crystal & space group & case & theory & remark & result \\
\hline
CuAuRu$_{2}$ & Fm$\bar{3}$m, #225 & - & ML-r2SCAN & - & predicted bandgap energy 0.00 eV \\
AlAs/GaP heterojunction grown on GaP(001) & - & - & ML-HSE06 + spin-orbit coupling & this method failed a lab check & valence band offset (AlAs relative to GaP) 0.11 eV \\
Ca$_{2}$HBr$_{2}$F & P$\bar{4}$m2, #115 & - & ML-r²SCAN+rVV10 & - & predicted bandgap energy 4.79 eV \\
SrCaMnS$_{3}$(001) surface & Cmcm, #63 & - & ML-r²SCAN+D4 & - & E$_{vac}$ − E$_{VBM}$ 4.68 eV \\
LiLa2HgO2S2 & P-4m2 & - & ML-r2SCAN & - & effective mass of a hole (m*$_{h}$) 1.29 mₑ \\
a-Ni$_{55}$Co$_{27}$H$_{18}$ & - & - & ML-r2SCAN & a learned potential made the glass & density (d) 8.32 g cm⁻³ \\
Ba$_{2}$Ca$_{2}$P$_{3}$(40$\bar{3}$) surface & C2/m, #12 & from the bulk band edges & ML-HSE06 & - & E$_{vac}$ − E$_{VBM}$ 3.18 eV \\
Zr$_{3}$Cu$_{4}$Ga$_{4}$(001) surface & Immm, #71 & - & ML-r2SCAN & - & surface energy 1.87 J/m^2 \\
Ga (010)/rock salt-type LiCl (001) interface & - & - & ML-r²SCAN+rVV10 with HSE06 band edges & - & n-SBH 4.37 eV \\
Ca$_{5}$MgTe$_{6}$ & C2/m, #12 & $\mathrm{Tl_{Mg}}$ defect, growth conditions most conducive to defect formation & ML-r²SCAN+rVV10 with HSE06 band edges & further charges may be stable & defect formation energy at mid-gap 0.37 eV \\
Rb16I4Br3Cl9 & Im-3m & - & ML-r²SCAN+rVV10 & - & ΔE$_{f}$ -2.08 eV atom⁻¹ \\
Y$_{2}$WO$_{6}$ & P4$_{2}$/mnm, #136 & - & ML-r2SCAN & - & predicted bandgap energy 3.21 eV \\
CaCoSn2 & Cmcm & - & ML-r2SCAN & - & ΔE$_{f}$ -0.30 eV atom⁻¹ \\
bilayer InSiSe$_{3}$ & - & - & ML-r²SCAN+rVV10 & this method failed a lab check & interfacial work of separation 0.251 J/m^2 \\
Zr (0001)/rock salt-type NaF (001) interface & - & - & ML-r²SCAN+rVV10 with HSE06 band edges & - & n-SBH 2.12 eV \\
KRbGd$_{2}$Mg$_{2}$O$_{6}$ & C2/m, #12 & at a temperature of 300 K & ML-r2SCAN & - & k$_{L}$ (no isotope scattering) 4.4 W m-1 K-1 \\
Cu$_{4}$O & C2/m, #12 & $\mathrm{V_{O}}$[0] defect, O-rich chemical potentials & ML-r2SCAN & - & formation enthalpy 2.17 eV \\
C$_{6}$H$_{12}$N$_{2}$O$_{8}$S$_{3}$Zn & P2$_{1}$, #4 & - & ML-r²SCAN+rVV10 & - & ΔE$_{f}$ -0.67 eV atom⁻¹ \\
Ti$_{4}$GeSi$_{7}$ & I2$_{1}$2$_{1}$2$_{1}$, #24 & - & ML-r2SCAN & - & resistivity ρ at 300 K 12.8 μΩ-cm \\
Ba$_{3}$Ca$_{4}$Mg$_{2}$In$_{6}$N$_{12}$ & P1, #1 & - & ML-r2SCAN & without LO-TO splitting & ω$_{max}$(Γ) 619 1/cm \\
IrGa/GaN (000$\bar{1}$) Schottky junction & - & - & ML-r2SCAN & - & specific interfacial energy 1.39 J/m^2 \\
MgAg on GaP(110) & - & - & ML-r2SCAN & - & specific interfacial energy 0.57 J/m^2 \\
Zr3Mo2N8 & Cmce & (130) surface & ML-r2SCAN & - & E$_{vac}$ − E$_{VBM}$ 5.23 eV \\
Cu2CdGeTe2Se2 & C2 & Sb on Ge's site & ML-r²SCAN+rVV10 with HSE06 band edges & further charges may be stable & donor level (1+/0) above E$_{v}$ 0.53 eV \\